Machine-learning estimates, not calculations

WSe2(0001)/ZrS2(0001) interface
functional: ML-r²SCAN+rVV10
work of separation: 0.32 J/m²

Pm-3m MgAu(110) on P-3m1 MgBe2N2(10-11)
functional: ML-r²SCAN+rVV10
remark: this method failed a lab check: work of separation
work of separation: 0.7 J/m²

HfRu(100)/SnO2(110) interface
functional: ML-r²SCAN+rVV10
remark: this method failed a lab check: work of separation
work of separation: 4.59 J/m²

Ti5Se4(110)/Fe(111) interface
functional: ML-r²SCAN+rVV10
work of separation: 1.98 J/m²